Ag₂K₃RbAs₂ in Pm, No. 6, potassium antisite on the rubidium site / ML-HSE06 (remark: further charges may be stable) / ε(+/0) − Ev 0.01 eV
Pnnm FeP2(101) on Pnma CaZrO3(010) / ML-r²SCAN+rVV10 (remark: this method failed a lab check) / work of separation W_sep 1.64 J m-2
Cu₃Si₈Rh₂₁ in P2/m, No. 10, (001) face / ML-r²SCAN / specific surface energy 1.97 J m-2
antimonene monolayer/Sc(101̄0) interface / ML-r²SCAN+rVV10 / unrelaxed W_sep 5.47 J m-2
Sc₄AsSe₂S in P2/m, No. 10 / ML-PBEsol / ΔEf -1.74 eV atom⁻¹
lithiophosphate-type Li₃PO₄(110)/Hf(0001) interface / ML-r²SCAN+rVV10 (remark: this method failed a lab check) / work of separation W_sep 0.85 J m-2
Na2Ni2B12O21 in C2/c / ML-r²SCAN+U and HSE06 / optical dielectric constant 2.50
Fm-3m TiN(100) on Fm-3m Cu(110) / ML-r²SCAN+rVV10 (remark: this method failed a lab check) / work of separation W_sep 1.80 J m-2
solid solution of magnesium in tungsten at a temperature of 600 K / ML-r²SCAN / free energy of solute segregation to grain boundaries -0.77 eV
GaSc₂Sb in Cmcm, No. 63 / ML-r²SCAN / ΔEf -0.88 eV atom⁻¹
interface of Al₀.₃₇₅In₀.₆₂₅P with Mg₀.₈₁₂₅Zn₀.₁₈₇₅S, (001) orientation, at the in-plane lattice constant of Al₀.₃₁₂₅Ga₀.₆₈₇₅P / ML-HSE06 + spin-orbit coupling (remark: this method failed a lab check) / conduction band offset of the second layer with respect to the first layer 0.33 eV
FeGe amorphous alloy (atomic ratio Fe:Ge = 61:39) / ML-r²SCAN (remark: a learned potential made the glass) / ρ 7.61 g cm⁻³
AlZn₇Cu₁₆NpGe₇S₃₂ in Cm, No. 8 / ML-B3LYP / ΔEf -0.66 eV atom⁻¹
TaSn5Bi4 in P-31m / ML-r²SCAN / bulk modulus B 49.5 GPa
Zr3Zn3Cu2Au4 in P312, (11-22) surface / ML-RPBE / oxygen adsorption energy calculated with the RPBE functional -1.89 eV
CePS4 in F-43m / ML-r²SCAN+U (remark: without LO-TO splitting) / highest Γ-point phonon frequency 536 1/cm